Estimates, from a fitted model

For each compound: ML-estimated E_g [electronvolts]; ML-estimated atomic volume [Å³]
Rb$_{2}$TeBr$_{2.42}$Cl$_{3.58}$ = 2.24 32.0
CsHf$_{2}$O$_{6}$ = 4.63 15.87
K$_{2}$CaTa$_{2}$Se$_{7}$ = 1.30 28.1
AgCuSnSe$_{3}$ = 0.72 24.9
Na$_{2}$Ta$_{4}$Se$_{11}$ (space group R$\bar{3}$c) = 0.71 23.8
SmBe2FePS3 = 0.83 16.13
Sn0.7536Ge0.1884Ga0.039Te = 0.37 31.0
RbLiTiSe$_{3}$ = 1.07 25.7
RbHo(TeO3)2 = 3.60 17.97
In$_{2}$Ag$_{2}$La$_{2}$S$_{3}$Cl$_{8}$ (space group P$\bar{6}$2c) = 2.94 24.6
RhBrO = 1.58 18.21
Sr2HN2Br = 2.72 19.63
Sr0.46Ba0.04TaO3 = 3.68 13.21
SrAg$_{2}$SnS$_{4}$ (space group I$\bar{4}$2d) = 1.63 23.7
Ag$_{2}$HgGeS$_{4}$ = 1.82 22.7
Li$_{3}$Ga$_{4}$AsO$_{10}$ = 4.89 11.28